# Approximate values from a learned model for real and hypothetical materials (not calculations)

| crystal | symmetry | case | method | remark | result |
|---|---|---|---|---|---|
| GeAs2 | P-421m | (001) surface | ML-r2SCAN+rVV10 | - | ionization energy 5.44 eV |
| RuAl (100) (Pm-3m) on Ge2Sb2Te5 (0001) (P-3m1) | - | - | ML-r2SCAN+rVV10 with HSE06 band edges | this method failed a lab check | electron barrier 0.07 eV |